Rough figures, taken from calculations and perturbed at random

With approximate HSE06, we obtain for F on O's site next to Ti on Hf's site in monoclinic HfO2 a binding energy (positive if they attract) (F_O(+1) + Ti_Hf(0) → F_O–Ti_Hf(+1)) of 0.05 eV.